ML-r2SCAN with HSE06's shift predicts that non-crystalline P-S-Te (27 at.% S and 12 at.% Te, balance P) (remark: a learned potential made the glass; this method failed a lab check) has an estimated Tauc band gap of 1.31 eV.
ML-r2SCAN with HSE06's shift predicts that non-crystalline Te-As (37 at.% As, balance Te) (remark: a learned potential made the glass; this method failed a lab check) has an estimated Tauc band gap of 0.66 eV.
ML-r2SCAN with HSE06's shift gives non-crystalline Te-As-Ca-Sb (26 at.% As, 23 at.% Ca and 21 at.% Sb, balance Te) (remark: a learned potential made the glass; this method failed a lab check) an estimated Tauc band gap of 1.04 eV.
ML-r2SCAN with HSE06's shift gives non-crystalline silicon tantalum oxide (Si0.86Ta0.14O2.07) (remark: a learned potential made the glass; this method failed a lab check) an estimated Tauc band gap of 5.77 eV.
ML-r2SCAN with HSE06's shift gives non-crystalline Se-Si-Ta (25 at.% Si and 22 at.% Ta, balance Se) (remark: a learned potential made the glass; this method failed a lab check) an estimated Tauc band gap of 1.86 eV.
ML-r2SCAN with HSE06's shift predicts that amorphous Si54In18Te28 (remark: a learned potential made the glass; this method failed a lab check) has an estimated Tauc band gap of 0.67 eV.
ML-r2SCAN with HSE06's shift gives non-crystalline SiZrON (40.6 at.% Si, 1.3 at.% Zr, 7 at.% O and 51.2 at.% N) (remark: a learned potential made the glass; this method failed a lab check) an estimated Tauc band gap of 3.87 eV.
ML-r2SCAN with HSE06's shift gives non-crystalline Se-Ge-Te (41 at.% Ge and 7 at.% Te, balance Se) (remark: a learned potential made the glass; this method failed a lab check) an estimated Tauc band gap of 1.09 eV.
ML-r2SCAN with HSE06's shift gives amorphous Si50Al38Fe12 oxide (remark: a learned potential made the glass; this method failed a lab check) an estimated Tauc band gap of 4.73 eV.
ML-r2SCAN with HSE06's shift gives non-crystalline Se-S-La-Ge (22 at.% S, 20 at.% La and 8 at.% Ge, balance Se) (remark: a learned potential made the glass; this method failed a lab check) an estimated Tauc band gap of 2.09 eV.
ML-r2SCAN with HSE06's shift gives non-crystalline BiBaON (40.4 at.% Bi, 9.5 at.% Ba, 10 at.% O and 40.1 at.% N) (remark: a learned potential made the glass; this method failed a lab check) an estimated Tauc band gap of 1.71 eV.
ML-r2SCAN with HSE06's shift predicts that non-crystalline titanium tantalum tellurium oxide (Ta/(Ti+Ta+Te) = 0.36, Te/(Ti+Ta+Te) = 0.15) (remark: a learned potential made the glass; this method failed a lab check) has an estimated Tauc band gap of 4.01 eV.
ML-r2SCAN with HSE06's shift predicts that non-crystalline SiCaON (22.8 at.% Si, 21 at.% Ca, 35.4 at.% O and 20.8 at.% N) (remark: a learned potential made the glass; this method failed a lab check) has an estimated Tauc band gap of 4.86 eV.
ML-r2SCAN with HSE06's shift gives non-crystalline AlSrSiON (33 at.% Al, 4.1 at.% Sr, 3.7 at.% Si, 55.7 at.% O and 3.6 at.% N) (remark: a learned potential made the glass; this method failed a lab check) an estimated Tauc band gap of 5.36 eV.
ML-r2SCAN with HSE06's shift predicts that non-crystalline AlSiON (27 at.% Al, 12.7 at.% Si, 49.5 at.% O and 10.9 at.% N) (remark: a learned potential made the glass; this method failed a lab check) has an estimated Tauc band gap of 5.42 eV.
ML-r2SCAN with HSE06's shift gives non-crystalline SiYAlON (28 at.% Si, 8.6 at.% Y, 2.3 at.% Al, 38.5 at.% O and 22.6 at.% N) (remark: a learned potential made the glass; this method failed a lab check) an estimated Tauc band gap of 4.93 eV.
ML-r2SCAN with HSE06's shift predicts that amorphous Ge58Sb11Zn6Te25 (remark: a learned potential made the glass; this method failed a lab check) has an estimated Tauc band gap of 0.37 eV.
ML-r2SCAN with HSE06's shift predicts that non-crystalline Se-As-Sn (25 at.% As and 4 at.% Sn, balance Se) (remark: a learned potential made the glass; this method failed a lab check) has an estimated Tauc band gap of 1.48 eV.
ML-r2SCAN with HSE06's shift predicts that non-crystalline bismuth aluminum oxide (Bi0.58Al0.42O1.5) (remark: a learned potential made the glass; this method failed a lab check) has an estimated Tauc band gap of 3.45 eV.
ML-r2SCAN with HSE06's shift gives amorphous Hf55La23Si22 oxide (remark: a learned potential made the glass; this method failed a lab check) an estimated Tauc band gap of 5.75 eV.
ML-r2SCAN with HSE06's shift gives amorphous Sb35Sn28Te18Se19 (remark: a learned potential made the glass; this method failed a lab check) an estimated Tauc band gap of 0.35 eV.
ML-r2SCAN with HSE06's shift predicts that non-crystalline Ge-Te-As (32 at.% Te and 23 at.% As, balance Ge) (remark: a learned potential made the glass; this method failed a lab check) has an estimated Tauc band gap of 0.38 eV.
ML-r2SCAN with HSE06's shift predicts that non-crystalline barium hafnium oxide (Hf/(Ba+Hf) = 0.41) (remark: a learned potential made the glass; this method failed a lab check) has an estimated Tauc band gap of 4.85 eV.
ML-r2SCAN with HSE06's shift gives non-crystalline gallium aluminum oxide (Ga0.56Al0.44O1.5) (remark: a learned potential made the glass; this method failed a lab check) an estimated Tauc band gap of 3.93 eV.
ML-r2SCAN with HSE06's shift gives non-crystalline Se-As-Sn (42 at.% As and 4 at.% Sn, balance Se) (remark: a learned potential made the glass; this method failed a lab check) an estimated Tauc band gap of 1.41 eV.
ML-r2SCAN with HSE06's shift predicts that non-crystalline SiAlBON (19.8 at.% Si, 13.9 at.% Al, 5 at.% B, 47.8 at.% O and 13.5 at.% N) (remark: a learned potential made the glass; this method failed a lab check) has an estimated Tauc band gap of 5.72 eV.
ML-r2SCAN with HSE06's shift predicts that non-crystalline germanium silicon lanthanum bismuth oxide (Si/(Ge+Si+La+Bi) = 0.15, La/(Ge+Si+La+Bi) = 0.05, Bi/(Ge+Si+La+Bi) = 0.05) (remark: a learned potential made the glass; this method failed a lab check) has an estimated Tauc band gap of 4.95 eV.
ML-r2SCAN with HSE06's shift gives amorphous Nb0.57Hf0.3Al0.13O1.7N0.35 (remark: a learned potential made the glass; this method failed a lab check) an estimated Tauc band gap of 3.56 eV.
ML-r2SCAN with HSE06's shift predicts that non-crystalline hafnium yttrium oxide (Hf0.87Y0.13O1.935) (remark: a learned potential made the glass; this method failed a lab check) has an estimated Tauc band gap of 5.49 eV.
ML-r2SCAN with HSE06's shift predicts that non-crystalline tantalum tellurium niobium titanium oxide (Te/(Ta+Te+Nb+Ti) = 0.26, Nb/(Ta+Te+Nb+Ti) = 0.2, Ti/(Ta+Te+Nb+Ti) = 0.18) (remark: a learned potential made the glass; this method failed a lab check) has an estimated Tauc band gap of 3.98 eV.
ML-r2SCAN with HSE06's shift predicts that amorphous As17Se73Te10 (remark: a learned potential made the glass; this method failed a lab check) has an estimated Tauc band gap of 1.24 eV.
ML-r2SCAN with HSE06's shift gives amorphous Nb77Ta19Ti4 oxide (remark: a learned potential made the glass; this method failed a lab check) an estimated Tauc band gap of 4.17 eV.